Machine-learning estimates for known or invented materials (not first-principles results):

When Ca2SnGeTe4 (P31) is calculated with ML-r²SCAN, the bulk modulus B is 34.7 GPa.
When the (111̄) face of Cs₁₅I₃O₂₄Pd₂Sr₃ (C2/c, monoclinic) (from the bulk band edges) is calculated with ML-HSE06, the ionization potential is 3.75 eV.
We ran ML-r²SCAN+rVV10 on Zr₀.₈₈La₀.₁₂O₁.₅₃₄N₀.₂₇₁ glass (remark: a learned potential made the glass) and found that its density (d) is 5.62 g/cm3.
When MgSc2Ga2HgO8 (C2) is calculated with ML-HSE06 with spin-orbit coupling where it matters, over all directions, the CBM effective mass is 0.40 m₀.